At the ML-r2SCAN+rVV10 level, the neutral As vacancy in As₂S₉ (I2₁3) (As-rich) shows an E_f of 1.47 eV. According to ML-r²SCAN, the neutral Te vacancy in Ni₂CdGeTe₂Se₂ (C2) (Te-rich) has an E_f of 1.88 eV. According to ML-r2SCAN+rVV10, the neutral Be vacancy in MgBe₃Te₄ (P-43m) (Be-rich) has an E_f of 2.37 eV. According to ML-r²SCAN, the neutral Sn vacancy in TiCoRhSn (F-43m) (Sn-rich) has an E_f of 2.73 eV. At the ML-r²SCAN level, the neutral Ir vacancy in Ir₅Cu₃Al₇Si (R3m) (Ir-rich) shows an E_f of 0.69 eV. At the ML-r2SCAN+rVV10 level, the neutral Te vacancy in K₂ZnSiTe₄ (C2/c) (Te-rich) shows an E_f of 1.58 eV. At the ML-r2SCAN+rVV10 level, a neutral S vacancy in Y3MgZrTl3S9 (Imm2) (S-rich) shows an E_f of 3.82 eV. At the ML-r2SCAN+rVV10 level, the neutral P vacancy in Rb₄Cu₄SbP₃S₁₆ (Cmm2) (P-rich) shows an E_f of 2.58 eV. At the ML-r²SCAN level, the neutral O vacancy in Ru₂VO₆ (P4₂/mnm) (O-rich) shows an E_f of 3.70 eV. At the ML-r²SCAN level, the neutral Zn vacancy in Bi₂Zn (I4/mmm) (Zn-rich) shows an E_f of 0.27 eV. According to ML-r²SCAN, a neutral S vacancy in PbHfS3 (Pnma) (S-rich) has an E_f of 2.87 eV. According to ML-r²SCAN, the neutral Dy vacancy in DyTiGa (P4/nmm) (Dy-rich) has an E_f of 3.25 eV. According to ML-r²SCAN, a neutral Bi vacancy in Bi2(TeO4)3 (C2/c) (Bi-rich) has an E_f of 8.20 eV. At the ML-r2SCAN+rVV10 level, the neutral I vacancy in Cs₄IBr₃ (Cmmm) (I-rich) shows an E_f of 4.01 eV. According to ML-r²SCAN, the neutral La vacancy in SrLaYHfO₆ (P2₁) (La-rich) has an E_f of 12.90 eV. At the ML-r2SCAN+rVV10 level, the neutral P vacancy in InScP₂C₆ (P-31c) (P-rich) shows an E_f of 3.51 eV. At the ML-r²SCAN level, the neutral O vacancy in RaSrTi₂O₆ (I4mm) (O-rich) shows an E_f of 5.28 eV. At the ML-r2SCAN+rVV10 level, the neutral Ag vacancy in K₄FeAgBi₂ (C2/m) (Ag-rich) shows an E_f of 0.59 eV. At the ML-r²SCAN level, the neutral F vacancy in HgF₂ (P4₂/mnm) (F-rich) shows an E_f of 2.91 eV. According to ML-r2SCAN+rVV10, the neutral Sb vacancy in Ho₁₂Ge₃SbAu₂ (P-62m) (Sb-rich) has an E_f of 4.26 eV. According to ML-r²SCAN, the neutral Pt vacancy in Pt₅Ru₂ (C2/c) (Pt-rich) has an E_f of 1.07 eV. At the ML-r²SCAN level, a neutral Nb vacancy in NbHg3 (I4/mmm) (Nb-rich) shows an E_f of 0.27 eV. According to ML-r²SCAN, the neutral Co vacancy in Sc₃Co₄Sn (R-3m) (Co-rich) has an E_f of 0.49 eV. According to ML-r²SCAN, the neutral N vacancy in Tc₃₆N₁₉ (Cm) (N-rich) has an E_f of 0.39 eV.